Machine-learning estimates, not calculations

1. 3C-SiC, Be_Si–Sn_C center: surrogate HSE06 (remark: shallow levels aren't counted) E(3+/2+) - E_VBM 0.02 eV
2. corundum (Al2O3), Si_Al–Ni_i center: ML-estimated HSE06 (remark: shallow levels aren't counted) E(4+/3+) - E_VBM 0.29 eV